Machine-learned estimates follow: all values approximate what the named method would give, and none is a calculation or measurement. Some random noise has been added.

If ML-predicted DFT-HSE06 is used for a defect pair of a substitutional Sb impurity at the As site and a substitutional Au impurity at the B site in cubic BAs, the resulting binding energy of the complex (neutral pair from neutral constituents, energy cost of separating the pair) is 0.1 eV.
Property: association energy for neutral pair from neutral constituents (> 0 is attractive); system: a Cl(i)-N(P) pair in zinc-blende indium phosphide (F-43m); ML-predicted DFT-HSE06 value: 0.8 eV.
Question: For the 1NN complex of the S vacancy with substitutional titanium on the W site in 1L-WS2, what is the pair stabilization energy (energy saved by combining two neutral defects into a neutral complex) in ML-predicted DFT-HSE06? Answer: 0.6 eV.
ML-predicted DFT-HSE06 puts the E_bind (isolated defects minus complex) for neutral pair from neutral constituents for the lithium-ruthenium pair (Liᵢ–Ru_{Ge}) in α-germanium at about 1.1 eV.
Within ML-predicted r²SCAN+rVV10, the work of separation for the Pt(111)/SrF2(110) interface with boron at 8.5 atoms per nm² (remark: this method failed a lab check: a work of adhesion's change between two substrates) comes to 0.76 J/m2.
